Estimates, from a fitted model

# ML-estimated electrical resistivity [μΩ cm]; ML-estimated thermal conductivity [W m⁻¹ K⁻¹]
Yb5Al17Ti4Ge6 [P4/mmm], 45.9, 18.6
tetragonal iridium indium phosphide (Ir₂In₈P) [P4₂/mnm, no. 136], 168, 3.86
Zr-Mg-Pt compound ZrMgPt₄, 75, 11.6
La3Ir, 262, 1.26
Ho-Al-Ag compound HoAl₃Ag₄, 24.1, 31.9
Mg-Ga-Ni compound MgGaNi₂, 11.4, 68
titanium hafnium aluminum carbide (TiHfAlC), 27.2, 35.1
nickel tantalum boride (Ni₀.₀₄Ta₀.₉₆B₂), 17.1, 65